At the ML-r²SCAN level, a neutral vacant nitrogen site in Li2KB4C2N5 in P1 (μ_N at the N-rich limit) shows a ΔE_f of 6.51 eV.
According to ML-r²SCAN, a neutral vacant carbon site in Sn2Hf5C4 in P-3m1 (μ_C at the C-rich limit) has a ΔE_f of 2.39 eV.
At the ML-r²SCAN level, a neutral vacant nitrogen site in Al2GaN3 in Cm (μ_N at the N-rich limit) shows a ΔE_f of 4.75 eV.
According to ML-r²SCAN, a neutral Fe vacancy in Fe3In8 in C2/m (Fe-rich) has a ΔE_f of 0.09 eV.
According to ML-r²SCAN, a neutral vacant nitrogen site in C18H8N5S2 in P2_1/m (μ_N at the N-rich limit) has a ΔE_f of 1.45 eV.
At the ML-r²SCAN level, a neutral vacant oxygen site in ordered GdIn0.125Al0.875O3 in P-1 (μ_O at the O-rich limit) shows a ΔE_f of 5.60 eV.
At the ML-r2SCAN+U level, a neutral vacant barium site in CoBa2B6O12 in R-3 (μ_Ba at the Ba-rich limit) shows a ΔE_f of 9.64 eV.
According to ML-r²SCAN, a neutral vacant copper site in CuY3O5 in P2_1/m (μ_Cu at the Cu-rich limit) has a ΔE_f of 1.02 eV.
According to ML-r²SCAN, a neutral vacant palladium site in Pt5Pd3Cu5In2Al5 in R-3m (μ_Pd at the Pd-rich limit) has a ΔE_f of 0.85 eV.
At the ML-r²SCAN level, a neutral vacant nitrogen site in HfCuNS in R-3m (μ_N at the N-rich limit) shows a ΔE_f of 3.68 eV.
At the ML-r²SCAN level, a neutral vacant silver site in GaZnAgO3 in Cm (μ_Ag at the Ag-rich limit) shows a ΔE_f of 0.75 eV.
At the ML-r²SCAN level, a neutral vacant gallium site in Ga2Al in Cmce (μ_Ga at the Ga-rich limit) shows a ΔE_f of 0.29 eV.